In₀.₆₂₅Ga₀.₃₇₅As/In₀.₃₇₅Al₀.₆₂₅As₀.₆₈₇₅Sb₀.₃₁₂₅ (substrate: GaAs(001)) was studied in ML-HSE06+SOC (remark: this method failed a lab check), where its conduction band offset of In₀.₃₇₅Al₀.₆₂₅As₀.₆₈₇₅Sb₀.₃₁₂₅ with respect to In₀.₆₂₅Ga₀.₃₇₅As equals 0.7 eV. Hg₀.₃₁₂₅Zn₀.₆₈₇₅S₀.₇₅Se₀.₂₅/Al₀.₁₂₅Ga₀.₈₇₅As (substrate: ZnSe(001)) was studied in ML-HSE06+SOC (remark: this method failed a lab check), where its conduction band offset of Al₀.₁₂₅Ga₀.₈₇₅As with respect to Hg₀.₃₁₂₅Zn₀.₆₈₇₅S₀.₇₅Se₀.₂₅ equals 0.6 eV.